Rough figures, taken from calculations and perturbed at random.

For a P dopant on a Si site complexed with a P dopant on a Si site (P_Si–P_Si) in hafnon (hafnium(IV) silicate) (remark: some electrons of P_Si–P_Si(-4) may be the host's own; P_Si–P_Si(-4) may not be converged), the approximate PBE0 transition level above valence band (-2/-4) is about 6.7 eV.
Density functional theory with approximate HSE06 puts the metastable transition level above valence band (-2/-3) for a vacancy of Ca next to interstitial H in CaF2 (Fm-3m) (remark: v_Ca–H_i(-3) may not be converged) at about 6.4 eV.
For Tl substituting for Ge or Si at the Ge/Si(001) heterointerface (at a coverage of 1.69 × 10¹⁴ atoms cm⁻²), the partition energy (inside Ge less inside Si) expected from approximate HSE06 is about -0.59 eV.
The approximate HSE06 prediction for the transition level above valence band (+1/0) of a La dopant on a Hf site complexed with a W dopant on a Hf site (La_Hf–W_Hf) in hafnium zirconate (HfZrO₄) (Pc, alloy with ordered site occupancy) is 3.00 eV.
